compound & space group & theory & magnitude of the hydrostatic piezoelectric coefficient d_h [pC/N] \\
\hline
La3AlGeSe7 & P6_3 & ML-r2SCAN+rVV10 and HSE06 & 9.44 \\
K2MnF6 & R3 & ML-r2SCAN+U and HSE06 & 1.15 \\
Sm4GaHC2O12 & I4mm & ML-r2SCAN+rVV10 and r2SCAN & 1.41 \\
Y3MnInTe7 & P6_3 & ML-r2SCAN and HSE06 & 6.28 \\
V2Mn3O8 & Pmn2_1 & ML-r2SCAN+U and PBEsol+U & 2.58 \\
NaGaSeS & I212121 & ML-r2SCAN & 0.00 \\
Ag2MgSnS4 & Pmn2_1 & ML-r2SCAN & 0.63 \\
MnW2Cl10 & Cc & ML-r2SCAN+U+rVV10 and HSE06 & 0.71 \\
RhB5O8(OH)2 & C2 & ML-r2SCAN & 3.71 \\
KVAg2BO3F5 & P3 & ML-r2SCAN and HSE06 & 5.09 \\
Co3MgS4 & P-43m & ML-r2SCAN+U and HSE06 & 0.00 \\
ZnGa3ReSnO9 & C222_1 & ML-r2SCAN and HSE06 & 0.11 \\
SrTiTeO6 & P312 & ML-r2SCAN & 0.00 \\
FrGeIO6 & P312 & ML-r2SCAN & 0.00 \\
Ca4BiSbO & P2_1 & ML-r2SCAN+rVV10 and r2SCAN & 9.18 \\
SrAg2GeS4 & I222 & ML-r2SCAN & 0.03 \\
Nd2Mg2SiO7 & P-42_1m & ML-r2SCAN & 0.03 \\
Al2SnO4 & Ama2 & ML-r2SCAN and HSE06 & 8.11 \\
BiZrSbO6 & P312 & ML-r2SCAN & 0.25 \\
Al5P3S3 & Pmm2 & ML-r2SCAN & 0.45 \\
MgCd2O3 & Imm2 & ML-r2SCAN & 0.17 \\
Sr2MgGe2O7 & P-421m & ML-r2SCAN+U and HSE06 & 0.00 \\
Ca3Nd2MgI2O12 & Pmc2_1 & ML-r2SCAN & 2.17 \\
RbDyGeSe4 & P2_1 & ML-r2SCAN+rVV10 and r2SCAN & 1.94 \\
Sb2O2(SO4) & P2_12_12 & ML-r2SCAN+rVV10 and r2SCAN & 0.09 \\
Mg3HgTe4 & P21 & ML-r2SCAN & 0.39 \\
Zn3HgSe4 & I-42m & ML-r2SCAN & 0.01 \\
SiF4 & P2_12_12_1 & ML-r2SCAN+rVV10 and r2SCAN & 0.00 \\
Nd3WSe6(BSe3) & P63 & ML-r2SCAN & 3.56 \\
Zn4BeTe5 & I-4 & ML-r2SCAN+rVV10 and r2SCAN & 0.05 \\
Sr2GdCu2AlO7 & Ima2 & ML-r2SCAN and HSE06 & 0.50 \\
Li2GeO3 & Cmc2_1 & ML-r2SCAN & 3.66 \\